Machine-learning estimates, not calculations

We ran surrogate r²SCAN+rVV10 on Pnma MoGe2(001) on I41/amd Sn(100) and found that its work of separation is 2.19 J/m².
We ran surrogate r²SCAN+rVV10 on P63/mmc Er(0001) on P63/mmc Mo2GaC(10-12) and found that its work of separation is 3.71 J/m².